Q: What does ML-r2SCAN give for Ag$_{2}$Ba$_{3}$Co$_{4}$ in C2/m?
A: The reflectivity (650 nm) is 48.0 %.

Task: estimate the ML-r2SCAN result for MgSiN$_{2}$ (magnesium silicon nitride) in Pna2$_{1}$.
Answer: strongest IR peak position 809 cm^-1